Gd3Si5/AlGaN2(10-10) contact / ML-r2SCAN with HSE06 band edges (remark: this method failed a lab check; 4f levels left out) / n-type Schottky barrier: 1.56 eV
Td-WTe2–1L-ZrSe2 interface / ML-r2SCAN+rVV10 with HSE06 band edges (remark: this method failed a lab check) / n-type Schottky barrier: 0.22 eV
MgSb2B4O12 in C2/c, no. 15, V(O)⁰, in the oxygen-rich limit / ML-DFT (r2SCAN) / ΔEf: 3.69 eV
Pd9IrTi2 in Cccm, no. 66 / ML-DFT (r2SCAN) / plasma energy: 3.33 eV
C in P63/mmc, dilute Si solute / ML-r2SCAN+rVV10 / impurity solution energy relative to its pure element: 4.62 eV
Na6(VO4)2·H2O (110) in C2/c, no. 15, from the bulk band edges / ML-hybrid DFT (HSE06) / ionization potential (IP): 7.18 eV
TiBeN2 in I-42d, no. 122 / ML-hybrid DFT (HSE06) / predicted bandgap energy: 3.22 eV
Zr5V2GeRu8 in P-42m / ML-DFT (r2SCAN) / predicted bandgap energy: 0.00 eV
Hf2Ce2O5S2 in I4/mmm, no. 139 / ML-hybrid DFT (HSE06) / predicted bandgap energy: 2.25 eV
SnAg2CuIn4S2O8 in R3m, no. 160 / ML-DFT (r2SCAN) / modulus of rigidity: 33.6 GPa
melt-quenched amorphous 33ZrO2-31ZnO-22TiO2-14SiO2 (mol%) / ML-r2SCAN+rVV10 (remark: a learned potential made the glass) / mass per unit volume: 4.68 g/cc
BL TiNBr (SG #59) / ML-r2SCAN+rVV10 (remark: this method failed a lab check) / work of adhesion: 0.245 J/m²
Ca4P4O8N4H4·2H2O in C2/c, (021) surface / ML-DFT (r2SCAN) / E_surf: 0.62 J/m²
RhNaF5 in C2/c, no. 15 / ML-DFT (r2SCAN) / hole effective mass mp*: 7.2 m0
Cu3NaO2 in R-3m, no. 166, V(Cu) / ML-r2SCAN with HSE06 band edges (remark: further charges may be stable) / E(1-/0) - E_VBM: 0.31 eV
SbPd2Zn in R-3m, no. 166 / ML-hybrid DFT (HSE06) / predicted bandgap energy: 0.00 eV
PbCaBa2S4 in P2/m, no. 10 / ML-r2SCAN+rVV10 / enthalpy of formation: -1.98 eV atom⁻¹
Ga2MgS4 in I-4, no. 82 / ML-HSEsol (remark: without LO-TO splitting) / highest-frequency Γ mode without LO–TO splitting: 386 cm-1
SnBa3Te4 (0001) in R-3m, no. 166 / ML-DFT (r2SCAN) / E_surf: 0.23 J/m²
melt-quenched amorphous Mg37As16Si47 / ML-r2SCAN with HSE06's shift (remark: a learned potential made the glass; this method failed a lab check) / predicted optical gap E_opt from Tauc extrapolation: 1.89 eV
Ti3CoN2 (10-10) in P6_3/mmc, no. 194 / ML-DFT-LDA / work function Φ: 3.85 eV
Ga4FeCuS8 in I-42m, no. 121 / ML-r2SCAN+U (remark: without LO-TO splitting) / highest-frequency Γ mode without LO–TO splitting: 382 cm-1
β-(Al0.25Ga0.75)2O3/β-Al0.25In0.25Ga1.5O3 heterojunction, strained to β-Al1.5In0.5O3 (010) / an ML model of a dielectric-dependent hybrid + SOC (remark: this method failed a lab check) / hole barrier from the first layer into the second layer: 0.05 eV
PdH/BP(110) contact / ML-DFT (r2SCAN) / interfacial energy γ: 0.57 J/m²
MnP4 in Cc, no. 9, C(P), Δμ at the growth limit of lowest defect ΔHf / ML-r2SCAN with HSE06 band edges (remark: further charges may be stable) / formation energy with the Fermi level at midgap: 1.96 eV
Ag(110)–1L-h-BN interface / ML-r2SCAN+rVV10 with HSE06 band edges (remark: this method failed a lab check) / n-type Schottky barrier: 2.31 eV
Ba2TiS4 in Pnma, Bi on Ti's site, in the growth that favours it most / ML-r2SCAN+rVV10 with HSE06 band edges (remark: further charges may be stable) / formation energy with the Fermi level at midgap: 1.02 eV
VNi2/H-terminated diamond(110) contact / ML-r2SCAN with HSE06 band edges (remark: this method failed a lab check) / n-type Schottky barrier: 4.84 eV
melt-quenched amorphous C86H14 (density 2.505 g/cm³) / ML-r2SCAN+rVV10 (remark: a learned potential made the glass) / Young's modulus: 379 GPa
melt-quenched amorphous 20.1Al2O3-18.8B2O3-30.6HfO2-30.6SiO2 (mol%) / ML-DFT (r2SCAN) (remark: a learned potential made the glass) / static relative permittivity: 7.5
Y5Dy11O24 in P1, no. 1, O(i) / ML-r2SCAN with HSE06 band edges (remark: further charges may be stable; 4f levels left out) / E(0/1+) - E_VBM: 0.69 eV
BPS4 in I222, no. 23, Be(B) / ML-r2SCAN+rVV10 with HSE06 band edges (remark: further charges may be stable) / E(1-/0) - E_VBM: 0.92 eV